| Compound | Functional | Remark | n-SBH [eV] |
|---|---|---|---|
| IrTe2/1L-ZrS3 junction | ML-r2SCAN+rVV10 with HSE06 band edges | this method failed a lab check | 0.43 |